Estimates, from a fitted model

# ML-estimated fundamental gap [electron-volts]; ML-estimated enthalpy of formation [eV/atom]
Cs₀.₈₅K₀.₁₅YPb₃O₈ = 2.12 -1.7
KCeTe2 = 2.02 -1.7
Rb₁.₉Cs₀.₁PtI₆ = 1.30 -0.9
Gd1.02Tb0.98O3 = 5.38 -3.8
Ba2Li2Zn3Cl12 = 6.40 -2.1
Zr₅.₅₂Hf₀.₄₈RuO₁₂ = 2.28 -3.5
FeCr₂ZrS₆ = 0.76 -1.1
Cs₂Sn₀.₉₆In₀.₀₄I₅.₈₉ = 1.24 -1.1
Ga₃K₃Si₇Se₂₀ = 2.79 -0.8
Li3ScSe3 = 2.11 -1.6
CuAl₀.₆₉Ga₀.₃₁Te₂ = 1.67 -0.42
Na₄MgZr₂O₆ (C2, no. 5) = 4.54 -2.8
Hg₃K₂Br₈ = 3.11 -1.0
K2Cu2GeSe4 = 1.88 -0.74
MgSnSb2 (I-42d) = 0.70 -0.21
GaLi₃As₂ = 1.48 -0.69
La₀.₂Y₀.₈H₃ (Fm3̄m, no. 225) = 2.37 -0.62
Mg₀.₂Hg₀.₈O = 2.32 -0.9
Y2SbCoO6 = 2.49 -2.7
VAg₃LiS₄ = 1.65 -0.61
RbSmGeS4 = 3.14 -1.5
AgFe₃Li₃SbTe₈ = 0.30 -0.42
Li₀.₂₂Na₀.₃₃Ag₀.₄BiTe₂ = 0.34 -0.36
Cs₀.₉Tl₀.₁Ce₂CuSe₄ = 1.51 -1.7